Machine-learning estimates for known or invented materials:

We ran ML-r2SCAN+rVV10 on tetragonal LiInPo₂ [I4̄2d] and found that its hole mass parallel to the c-axis is 0.40 m_e.
When tetragonal CaSnS₂ [P4/nmm] is calculated with ML-r2SCAN+rVV10, the hole mass parallel to the c-axis is 1.59 m_e.
When RbEu2I5 [P21/c] is calculated with ML-r2SCAN+rVV10, the hole mass parallel to the c-axis is 40 m_e.
We ran ML-r²SCAN on monoclinic SrIr(SbO₄)₂ [C2/m] and found that its hole mass parallel to the c-axis is 5.2 m_e.
When Sr2CaCd6Sb4P2 [P21/c] is calculated with ML-r2SCAN+rVV10, the hole mass parallel to the c-axis is 0.80 m_e.
We ran ML-r²SCAN on BaAl2Ti2O8 [P-3m1] and found that its hole mass parallel to the c-axis is 4.6 m_e.
We ran ML-r²SCAN on monoclinic RbPuO(PO₄) [C2/c] and found that its hole mass parallel to the c-axis is 0.76 m_e.
When tetragonal Cs₂LiNbTe₄ [I4̄2m] is calculated with ML-r2SCAN+rVV10, the hole mass parallel to the c-axis is 1.14 m_e.
When LiTl2O5 [Cmc21] is calculated with ML-r2SCAN+U, the hole mass parallel to the c-axis is 5.4 m_e.
When orthorhombic Lu₄B₆Te₉Se₆ [Pnma] is calculated with ML-r2SCAN+rVV10, the hole mass parallel to the c-axis is 1.71 m_e.
When orthorhombic ordered GeTe₀.₂₅S₀.₇₅ [Pmn2₁] is calculated with ML-r2SCAN+rVV10, the hole mass parallel to the c-axis is 0.56 m_e.
When triclinic Cr(BF₄)F₂ [P1̄] is calculated with ML-r2SCAN+U, the hole mass parallel to the c-axis is 8.2 m_e.
We ran ML-r2SCAN+U on tetragonal MnCrTeO₆ [I4̄] and found that its hole mass parallel to the c-axis is 5.3 m_e.
When orthorhombic Ta₂AlGaO₈ [Pbcn] is calculated with ML-r²SCAN, the hole mass parallel to the c-axis is 3.1 m_e.
We ran ML-r2SCAN+U on monoclinic NaSrAl₂Ag₂O₉ [C2/c] and found that its hole mass parallel to the c-axis is 5.9 m_e.
We ran ML-r²SCAN on triclinic Sm₆Ho₂TiGe₃O₂₀ [P1̄] and found that its hole mass parallel to the c-axis is 5.7 m_e.